Rough figures, taken from calculations and perturbed at random.

Density functional theory with approximate DFT (r2SCAN) puts the minimum energy found with respect to the nearest pair for charge 0 and defect–defect distance 4.54 Å for a Mg–S defect pair (MgGa–SN) in GaN (gallium nitride) at 0.3 eV.
Estimated conduction band offset ΔE$_{c}$ (positive if lower in the substrate) for Fm-3m MgO(100) on I4/mmm Bi2O2Te(103) (approximate r2SCAN+rVV10 with HSE06 band edges): about 4.39 eV.
We report the approximate DFT (r2SCAN) migration barrier for 3D diffusion for diffusion of the N$_\text{Ge}$-Vac$_\text{Ge}$ complex in Ge (germanium) (charge state -2, unpaired electrons: 1) (remark: The search reached its limit of time before it had tried every likely hop, so a lower path is likelier than usual; r2SCAN's barrier changed by +0.30 eV from the smaller supercell to the larger, so it may not be converged in the cell's size; At the lowest form or the saddle a carrier is only weakly bound, and spreads over much of the supercell) as 2.40 eV.
Method: approximate r2SCAN+rVV10 with HSE06 band edges; property: valence band offset ΔE$_{v}$ (positive if lower in the top layer); structure: 1L-WSi$_{2}$N$_{4}$/1L-SnS$_{2}$ (remark: this method failed a lab check: barrier for holes); value: about -1.75 eV.
For Rh3Se8 on Ge(111) (remark: this method failed its lab check), we find the approximate r2SCAN with HSE06 band edges n-type Schottky barrier height to be 0.44 eV.
For Zn hopping between interstitial positions in monoclinic HfZrO$_{4}$ (HZO) (No. 7, ordered ferroelectric, charge state +2), approximate DFT (r2SCAN) gives the upper limit of the migration energy within the (0 1 0) plane as about 1.75 eV.
In the case of a Mg–O defect pair (MgC–OC) in diamond (carbon), the (+/2+) charge transition level above the VBM from approximate hybrid DFT (HSE06) is 0.3 eV.
The conduction band offset ΔE$_{c}$ (positive if lower in the first layer) for β-Al0.25Ga1.75O3/β-In0.25Ga1.75O3 on β-Al0.5Ga1.5O3(010), according to approximate dielectric-dependent hybrid + spin-orbit coupling, is about -0.53 eV.
With exchange and correlation described by approximate hybrid DFT (HSE06), the (−/0) charge transition level below the CBM for Ba on Hf's site next to In on Hf's site in monoclinic HfO2 (P21/c) (remark: the host may rearrange around Ba_Hf–In_Hf(0); the host may rearrange around Ba_Hf–In_Hf(-1)) is 4.36 eV.
Checked the approximate hybrid DFT (HSE06) (−/+) charge transition level below the CBM for a N–vacancy defect pair (NSe–VSe) in ZnSe (zinc selenide) and got about 0.7 eV.
